Calculated results with some random noise added

Formula & System & Functional & Charge-neutral pair binding energy [eV] \\
\hline
monoclinic HfO2 & Sc on Hf's site next to Ti on Hf's site & approximate HSE06 & 0.54 \\